Rough figures, taken from calculations and perturbed at random

When C on Si's site next to P on Ge's site in zinc-blende SiGe [F-43m] (an ordered alloy) is calculated with approximate HSE06 hybrid DFT (remark: C_Si–P_Ge(-1) can rearrange into a lower defect; C_Si(0) can rearrange into a lower defect), the binding energy (positive if they attract) (C_Si(0) + P_Ge(+1) + 2 e⁻ → C_Si–P_Ge(-1)) is -0.29 eV.

We ran approximate HSE06 hybrid DFT on a missing Mg atom neighboring Sc replacing Mg (V_Mg–Sc_Mg) in rock-salt magnesia and found that its binding energy (positive if they attract) (Sc_Mg(+1) + v_Mg(0) → Sc_Mg–v_Mg(+1)) is 0.02 eV.

When S replacing O neighboring C replacing O (S_O–C_O) in monoclinic hafnia [P21/c] is calculated with approximate HSE06 hybrid DFT (remark: a level of C_O–S_O may be missing), the binding energy (positive if they attract) (C_O(-2) + S_O(0) → C_O–S_O(-2)) is 0.07 eV.

We ran approximate HSE06 hybrid DFT on Re on Mo's site next to a vacancy of Mo in 2H-MoS2 [P63/mmc] and found that its transition level above valence band (-1/-2) is 0.93 eV.

We ran approximate HSE06 hybrid DFT on N on Si's site next to Se on Si's site in diamond cubic Si [Fd-3m] and found that its binding energy (positive if they attract) (N_Si(0) + Se_Si(+1) → N_Si–Se_Si(+1)) is 2.53 eV.

When a missing O atom neighboring N replacing O (V_O–N_O) in rutile stannic oxide [P42/mnm] is calculated with approximate HSE06 hybrid DFT (remark: at or just beyond a band edge in HSE06), the transition level above valence band (+1/-1) is 3.44 eV.

We ran approximate HSE06 hybrid DFT on N replacing O neighboring Hf replacing Ga (N_O–Hf_Ga) in beta-gallium(III) oxide [C2/m] and found that its transition level above valence band (+2/+1) is 0.82 eV.

We ran approximate HSE06 hybrid DFT on a missing O atom neighboring F replacing O (V_O–F_O) in A-lanthana and found that its binding energy (positive if they attract) (Fermi level at the conduction band's bottom) is 0.53 eV.

We ran approximate HSE06 hybrid DFT on O replacing N neighboring Ge replacing Ga (O_N–Ge_Ga) in α-gallium(III) nitride and found that its binding energy (positive if they attract) (Fermi level at the valence band's top) is -0.71 eV.

When N replacing C neighboring antisite C on the Si sublattice (N_C–C_Si) in 4H-silicon carbide [P63mc] is calculated with approximate HSE06 hybrid DFT, the transition level above valence band (+1/0) is 1.55 eV.

We ran approximate r2SCAN meta-GGA on Hf migration by the interstitial mechanism in GaSb [F-43m] (zinc-blende, charge +1, unpaired electrons: 3) (remark: If the spin changes on the way, to 1 unpaired electrons, the barrier in r2SCAN could be as low as 1.19 eV) and found that its migration barrier (in all three dimensions) is 1.61 eV.

We ran approximate HSE06 hybrid DFT on Si replacing Al neighboring Mg replacing Al (Si_Al–Mg_Al) in wurtzite aluminum nitride and found that its binding energy (positive if they attract) (Mg_Al(-1) + Si_Al(+1) → Mg_Al–Si_Al(0)) is 0.69 eV.

We ran approximate r2SCAN meta-GGA on Ni migration by the interstitial mechanism in YF3 [Pnma] (orthorhombic, charge 0) and found that its migration barrier (along [0 1 0]) is 0.52 eV.

When F replacing O neighboring F replacing O (F_O–F_O) in monoclinic zirconium dioxide is calculated with approximate HSE06 hybrid DFT, the binding energy (positive if they attract) (F_O(+1) + F_O(+1) → F_O–F_O(+2)) is -0.14 eV.

When a missing N atom neighboring B replacing Si (V_N–B_Si) in sinoite (disilicon dinitride oxide) is calculated with approximate HSE06 hybrid DFT (remark: B_Si–v_N(+2) can rearrange into a lower defect; B_Si–v_N can rearrange into a lower defect), the transition level above valence band (+2/0) is 1.08 eV.

We ran approximate r2SCAN meta-GGA on Zr_i diffusion in calcium fluoride (CaF2) [Fm-3m] (fluorite-type, doubly positive, unpaired electrons: 2) (remark: r2SCAN's barrier changed by -0.58 eV from the smaller supercell to the larger, so it may not be converged in the cell's size; The lowest form's or the saddle's largest moves, in the smaller cell and then in HSE06, add up to over 0.8 Å, so HSE06's value is less sure) and found that its migration barrier (in all three dimensions) is 3.27 eV.

When N on B's site next to Si on B's site in h-BN [P63/mmc] is calculated with approximate HSE06 hybrid DFT (remark: the host may rearrange around N_B–Si_B(0)), the transition level above valence band (+1/0) is 2.39 eV.

We ran approximate HSE06 hybrid DFT on Ta_i diffusion in germania (GeO2) [P42/mnm] (rutile, net charge +5) (remark: r2SCAN's barrier changed by -0.85 eV from the smaller supercell to the larger, so it may not be converged in the cell's size; In r2SCAN a form with the displaced host atom further from the guest, or the host further rearranged, lies up to 0.8 eV below the lowest compact form) and found that its migration barrier (in all three dimensions) is 2.11 eV.

When O on As's site next to a vacancy of Ga in zinc-blende GaAs [F-43m] is calculated with approximate HSE06 hybrid DFT (remark: v_Ga can rearrange into a lower defect), the binding energy (positive if they attract) (O_As(+1) + v_Ga(-2) → O_As–v_Ga(-1)) is 1.81 eV.

We ran approximate HSE06 hybrid DFT on C on O's site next to Zn on Al's site in alpha-Al2O3 [R-3c] (remark: C_O–Zn_Al(-2) is lower with its parts further apart; C_O–Zn_Al(-3) has rearranged away from the named sites) and found that its transition level above valence band (-2/-3) is 5.16 eV.

We ran approximate HSE06 hybrid DFT on Sr replacing Hf neighboring La replacing Hf (Sr_Hf–La_Hf) in ordered Hf0.5Zr0.5O2 [Pc] (ordered arrangement of the alloy atoms) (remark: the host may rearrange around La_Hf–Sr_Hf(-1)) and found that its binding energy (positive if they attract) (La_Hf(-1) + Sr_Hf(0) → La_Hf–Sr_Hf(-1)) is -0.18 eV.

When Zr replacing Sc neighboring N replacing O (Zr_Sc–N_O) in cubic scandia [Ia-3] is calculated with approximate HSE06 hybrid DFT, the transition level above valence band (+2/+1) is 1.45 eV.

When C replacing O neighboring C replacing O (C_O–C_O) in α-quartz silicon dioxide [P3221] is calculated with approximate HSE06 hybrid DFT, the binding energy (positive if they attract) (C_O(-1) + C_O(0) → C_O–C_O(-1)) is 3.86 eV.

When Li_i diffusion in silicon nitride (Si3N4) [P63/m] (β-phase, singly positive) is calculated with approximate r2SCAN meta-GGA, the migration barrier (along [0 0 1]) is 0.36 eV.

When N_i diffusion in iridium (Ir) [Fm-3m] (fcc) is calculated with approximate r2SCAN meta-GGA, the migration barrier (in all three dimensions) is 1.79 eV.

When diffusion of the Pd_Cu-V_Cu complex in copper (Cu) [Fm-3m] (fcc) is calculated with approximate r2SCAN meta-GGA, the migration barrier (in all three dimensions) is 0.88 eV.

We ran approximate HSE06 hybrid DFT on Li replacing Be neighboring B replacing Be (Li_Be–B_Be) in wurtzite beryllia [P63mc] and found that its binding energy (positive if they attract) (B_Be(-1) + Li_Be(-1) → B_Be–Li_Be(-2)) is -0.21 eV.

We ran approximate r2SCAN meta-GGA on S migration by the vacancy mechanism in ZnO [P63mc] (wurtzite, on O's site, paired with a vacancy of O, charge +2) and found that its migration barrier (within the (0 0 1) plane) is 0.98 eV.

When Si on Y's site next to a vacancy of O in cubic Y2O3 [Ia-3] is calculated with approximate HSE06 hybrid DFT, the binding energy (positive if they attract) (between neutral defects) is 1.06 eV.